Estimates for ideal, clean interfaces

formula; functional; remark; work of separation [J/m2]
body-centered cubic W(110) deposited on YbSi2(10-11); estimated r2SCAN+rVV10; -; 3.5
Pnma HfSi(210) on P-31m CaSb2O6(10-12); estimated r2SCAN+rVV10; this method failed a lab check: work of separation; 2.6
BaCO3(001) deposited on Si2N2O(100); estimated r2SCAN+rVV10; -; 0.6
FeSi(100) deposited on LuNiSb(100); estimated r2SCAN+rVV10; -; 3.5